# Surrogate-model predictions for possibly hypothetical materials

Hg0.625Zn0.375S/In0.1875Ga0.8125As0.9375P0.0625 on Ge(110) by ML-HSE06 + spin-orbit coupling (remark: this method failed a lab check) => hole barrier from the first layer into the second -0.87 eV
Tl in Ti at 550 K by ML-DFT (r2SCAN) => free energy of segregation to grain boundaries -0.34 eV
Li2B2O4(OH)4·6H2O (P-1) by ML-hybrid DFT (HSE06) => electronic permittivity 2.17
orthorhombic TiTlLi₂CsO₄ (Pbam, orthorhombic) by ML-hybrid DFT (HSE06) => electronic permittivity 3.57
trigonal Sn₂InPt₂ (P3̄m1, trigonal) by ML-DFT (r2SCAN) => formation energy -0.48 eV per atom
tetragonal CsK₃SbO₃Br₃ (I4mm, tetragonal) by ML-r2SCAN+rVV10 => predicted band gap 3.04 eV
amorphous Cu66La20Ta14 by ML-DFT (r2SCAN) (remark: a learned potential made the glass; the modulus is about 15% above a fully relaxed glass's) => Young's modulus 60 GPa
(001) orthorhombic Sn₃I₄Br₂ surface (Fddd, orthorhombic) by ML-r2SCAN+rVV10 => ionization potential 6.09 eV
(100) cubic Ti₄TbN₃O₅ surface (Fd3̄m, cubic) by ML-DFT (r2SCAN) (remark: 4f levels left out) => ionization potential 5.43 eV
CuAu(101) on MgWO4(010) (wolframite structure) by ML-r2SCAN+rVV10 (remark: this method failed a lab check) => work of separation 0.59 J/m²
Al₂SiO₅(101) covered by Re(0001) by ML-r2SCAN+rVV10 (remark: this method failed a lab check) => work of separation 1.03 J/m²
monolayer PdS2 on Y(0001) by ML-r2SCAN+rVV10 => unrelaxed work of separation 6.06 J/m²
orthorhombic KLiSr₂O₂F₄ (Cmc2₁, orthorhombic) by ML-DD-r2SCANH with spin-orbit coupling => predicted band gap 7.61 eV
LaSc₀.₅Al₀.₅O₃/BaSnO₃ heterojunction grown on PrScO₃(001) by an ML model of a dielectric-dependent hybrid + spin-orbit coupling (remark: this method failed a lab check) => electron barrier from the first layer into the second -3.37 eV
hexagonal LaS₃H₃ (P6₃/m, hexagonal) by ML-DFT (r2SCAN) => electronic permittivity by r2SCAN 4.37
orthorhombic AuSr₂Si₃ (Fmmm, orthorhombic) by ML-DFT (r2SCAN) => plasma frequency 1.71 eV
hexagonal PbTiHfN (P6̄m2, hexagonal) by ML-DFT (PBEsol) => formation energy -1.03 eV per atom
Pm3̄m LaCd(111)/P6₃/mmc MoTe₂(0001) by ML-r2SCAN+rVV10 with HSE06 band edges (remark: this method failed a lab check) => electron barrier 0.32 eV
trigonal Ta₃Zr₂C₄O (P3̄, trigonal) by ML-DFT (r2SCAN) => predicted band gap 0.00 eV
monolayer MoSi2N4 on Ag(110) by ML-r2SCAN+rVV10 with HSE06 band edges (remark: this method failed a lab check) => electron barrier 0.03 eV
P4/nmm AgLaOS(001) on Pbam PbZrO₃(001) by ML-r2SCAN+rVV10 with HSE06 band edges => valence offset (film less substrate) 0.60 eV
triclinic PdHgIn₁₅ZnMn₂O₃₁ (P1, triclinic) by ML-DFT (r2SCAN) => mean electron effective mass 7.4 electron masses
Fd3̄m La₂Zr₂O₇(110) on top of P4₂/mnm SnO₂(101), coincidence cell 3 by ML-r2SCAN+rVV10 (remark: this method failed a lab check) => work of separation 1.25 J/m²
Hf₃Sc–amorphous ZrO₂ interface, with 2 interfacial O atoms per nm² by ML-DFT (r2SCAN) (remark: a learned potential made the glass) => unrelaxed work of separation 4.56 J/m²